Surrogate-model predictions for materials that may not exist (not calculations)

compound & space group & case & method & remark & result \\
\hline
LaSc19Se3O39 & P42mc & (001) surface & ML-DFT (r2SCAN) & - & surface energy 1.11 J/m2 \\
In$_{0.5}$Ga$_{0.5}$As$_{0.75}$Sb$_{0.25}$–Al$_{0.5}$Ga$_{0.5}$As$_{0.125}$Sb$_{0.875}$ heterointerface, pseudomorphic on InP(001) & - & - & ML-HSE06 with spin–orbit coupling & this method failed a lab check & electron barrier from the first layer into the second 0.84 eV \\
Sr$_{3}$PdBi$_{2}$ & Pnma, orthorhombic & lithium substitutional on strontium, in the growth that favours it most & ML-r²SCAN+rVV10 with HSE06 band edges & further charges may be stable & formation energy with Fermi level in mid gap 0.49 eV \\
VCo & P63/mmc & - & ML-DFT (r2SCAN) & - & phonon-limited resistivity at 300 K 46.0 μΩ cm \\
SrLaF$_{5}$ & P4/mmm, tetragonal & - & ML-DFT (r2SCAN) & without LO-TO splitting & top optical phonon 393 cm-1 \\
Ta2PtB2 & Cmmm & - & ML-DFT-PBEsol & - & phonon-limited resistivity at 300 K 21.9 μΩ cm \\
Pt4Ag7Au & P63/mmc & - & ML-r²SCAN+rVV10 & - & energy of formation -0.02 eV/atom \\
ScZr$_{2}$Sb (103) & I$\bar{4}$, tetragonal & - & ML-DFT (r2SCAN) & - & work function 3.40 eV \\
As$_{2}$Se$_{2}$S & P$\bar{1}$, triclinic & - & ML-r²SCAN and r²SCAN+rVV10 & - & electronic permittivity 8.1 \\
Be$_{3}$ZnNiSn (0001) & P$\bar{3}$m1, trigonal & - & ML-DFT (r2SCAN) & - & work function 4.70 eV \\
MgSc$_{3}$S$_{4}$ & I4/mmm, tetragonal & - & ML-DFT (r2SCAN) & - & bulk modulus 100 GPa \\
Fe2Al2Se5 & Cm & - & ML-r²SCAN+rVV10 & - & energy of formation -0.68 eV/atom \\
GaSb–In$_{0.625}$Al$_{0.125}$Ga$_{0.25}$As heterointerface, pseudomorphic on InAs(001) & - & - & ML-HSE06 with spin–orbit coupling & this method failed a lab check & hole barrier from the first layer into the second 0.55 eV \\
La$_{0.48}$Y$_{0.28}$Ba$_{0.24}$O$_{x}$ glass & - & - & ML-r²SCAN+rVV10 & a learned potential made the glass & formation energy -3.51 eV/atom \\
Na2CeS3 & C2/m & Na and Ce on each other's sites, charge: 0 & ML-DFT (r2SCAN) & - & energy to exchange two nearby atoms 1.09 eV \\
Mg$_{2}$SnPBr$_{3}$ (111) & P4/nmm, tetragonal & - & ML-r²SCAN+rVV10 & - & work function 4.28 eV \\
monolayer h-BN in contact with Ti$_{3}$C$_{2}$Cl$_{2}$ & - & - & ML-r²SCAN+rVV10 & - & unrelaxed work of separation 0.26 J/m² \\
Sc3MnZn3Ge2 & P-62m & - & ML-DFT (r2SCAN) & - & predicted band gap 0.00 eV \\
LiLuFeH6 & F-43m & (100) surface, from the bulk band edges & ML-DFT (r2SCAN) & - & ionization energy 4.83 eV \\
crystalline HfYC2 on amorphous HfO2 with 7 O/nm² between them & - & - & ML-DFT (r2SCAN) & a learned potential made the glass & unrelaxed work of separation 2.73 J/m² \\
Sr$_{3}$Ir$_{4}$Sn$_{4}$ & I$\bar{4}$3m, cubic & - & ML-DFT (r2SCAN) & - & phonon-limited resistivity at 300 K 129 μΩ cm \\
P$_{0.71}$Cu$_{0.29}$ glass & - & - & ML-DFT (r2SCAN) & a learned potential made the glass & density 4.18 g/cm³ \\
Ba$_{3}$Al$_{2}$Si$_{2}$Se$_{10}$ & P2$_{1}$/c, monoclinic & - & ML-r²SCAN+rVV10 & - & mean lattice thermal conductivity with one isotope of each element at 300 K by the Boltzmann equation in r2SCAN 0.75 W/(m K) \\
KTa$_{0.25}$Sb$_{0.75}$O$_{3}$–PbTiO$_{3}$ heterointerface, pseudomorphic on LaAl$_{0.25}$In$_{0.75}$O$_{3}$(001) & - & - & an ML model of a dielectric-dependent hybrid with spin–orbit coupling & this method failed a lab check & hole barrier from the first layer into the second -1.42 eV \\
KNbO$_{3}$–LaAl$_{0.75}$Lu$_{0.25}$O$_{3}$ heterointerface, pseudomorphic on BaTiO$_{3}$(001) & - & - & an ML model of a dielectric-dependent hybrid with spin–orbit coupling & this method failed a lab check & electron barrier from the first layer into the second 3.31 eV \\
PrAu2Al2 & P4/nmm & - & ML-DFT (r2SCAN) & 4f levels left out & predicted band gap 0.00 eV \\
Ca$_{3}$Cu$_{2}$Zn$_{2}$As$_{4}$ & P$\bar{3}$m1, trigonal & carbon substitutional on arsenic & ML-hybrid DFT (HSE06) & further charges may be stable & transition level above valence band (0/-1) 0.00 eV \\
zirconium oxycarbonate (ZrO(CO$_{3}$)) & Pnma, orthorhombic & - & ML-r²SCAN+rVV10 & - & bulk modulus 111 GPa \\
MnNbCl6 & Fm-3m & - & ML-hybrid DFT (HSE06) & - & electronic permittivity 3.65 \\
La$_{2}$Zn$_{3}$Ge & Cm, monoclinic & - & ML-DFT (r2SCAN) & - & bulk modulus 64 GPa \\
Si$_{0.73}$Zr$_{0.18}$P$_{0.05}$Ba$_{0.04}$O$_{x}$ glass & - & - & ML-r²SCAN+rVV10 & a learned potential made the glass & Young's modulus 64 GPa \\
BiScSe$_{3}$ & Cmcm, orthorhombic & at 300 K & ML-DFT (r2SCAN) & - & isotopically pure lattice thermal conductivity 1.25 W/(m K) \\